formula & space group & case & theory & remark & result \\
\hline
Ba3AlZn6In2Ni8 & #25 & - & ML-r²SCAN & - & compression modulus 66 GPa \\
tetragonal niobium tetratelluride (110) grown on cubic aluminum(110) & - & - & ML-r2SCAN+rVV10 & this method failed a lab check & separation work 0.90 J/m^2 \\
amorphous Si0.9Hf0.1O2/1L-MoS2 stack & - & - & ML-r2SCAN with hybrid band edges & a learned potential made the glass; this method failed a lab check & conduction-edge offset (barrier for electrons) 3.13 eV \\
copper dialuminide/gallium nitride (10-10) interface & - & - & ML-r²SCAN & - & interface energy E_int -0.04 J/m^2 \\
Fm-3m LaBi(100) on P-3m1 Ba3MgNb2O9(01-11) & - & - & ML-r2SCAN+rVV10 with HSE06 band edges & this method failed a lab check & n-type Schottky barrier 0.25 eV \\
tetragonal magnesium fluoride (100) grown on rhombohedral RbHoS2(0001) & - & - & ML-r2SCAN+rVV10 & this method failed a lab check & separation work 0.13 J/m^2 \\
Y5Ge3 (yttrium germanide) & #140 & Ge and Y on each other's sites, charge: 0 & ML-r²SCAN & - & formation energy of a close antisite pair 4.02 eV \\
BaCa2Sc6O12 (barium calcium scandium oxide) & #6 & - & ML-r²SCAN & - & average electron effective mass 1.03 m0 \\
amorphous zirconia covered by Zn3Ir & - & - & ML-r²SCAN & a learned potential made the glass; this method failed a lab check & effective metal work function 3.86 eV \\
BL VIrTe4 & - & - & ML-r2SCAN+rVV10 & this method failed a lab check & interfacial work of separation 0.413 J/m^2 \\
P-3m1 La2O2Se(0001) on I-42d SiO2(110), fit 2 & - & - & ML-r2SCAN+rVV10 with HSE06 band edges & - & valence band step from SiO2 to La2O2Se 3.53 eV \\
CaLa2AlO (calcium lanthanum aluminum oxide) & #123 & - & ML-r²SCAN & - & heat of formation -1.45 eV per atom \\
CaLu2Sb2 (calcium lutetium antimonide) & #166 & (10-11) slab & ML-r2SCAN+rVV10 & - & E_vac − EF 3.15 eV \\
RbMnPuSe6 (rubidium manganese plutonium selenide) & #149 & - & ML-HSE & - & estimated bandgap energy 0.45 eV \\
Nb18Re3C3N8 & #1 & neutral point defect V_N, N-rich & ML-r²SCAN & - & ΔEf 2.27 eV \\
amorphous Ta63Co25Mg12 oxynitride with 6% N & - & - & ML-r2SCAN+rVV10 & a learned potential made the glass & Young's modulus of elasticity 103 GPa \\
cubic aluminum antimonide (100) grown on cubic scandium oxide (110) & - & - & ML-r2SCAN+rVV10 & this method failed a lab check & separation work 1.12 J/m^2 \\
Cs6In2FeH4I7 & F-43m & - & ML-r2SCAN+rVV10 & - & heat of formation -0.96 eV per atom \\
Fe3TlOS5 & #62 & (120) slab, from the bulk band edges & ML-HSE & - & ionization energy 6.46 eV \\
NiMoWO7 (nickel molybdenum tungsten oxide) & #143 & - & ML-r2SCAN+U & - & static k value 13.7 \\
platinum & - & dilute Ga solute & ML-r²SCAN & - & solution energy relative to the elemental solute -1.84 eV \\
Y3Sc10Fe4Ru8Au5 & #123 & - & ML-r²SCAN & - & heat of formation -0.58 eV per atom \\
CdAlI4 (cadmium aluminum iodide) & #1 & - & ML-r2SCAN+rVV10 & - & average electron effective mass 0.87 m0 \\
TiGeO3 & #148 & O vacancy (V_O) diffusion, ion charge: -2, path: the easiest & ML-r2SCAN+U on a learned potential's paths & - & diffusion barrier 1.02 eV \\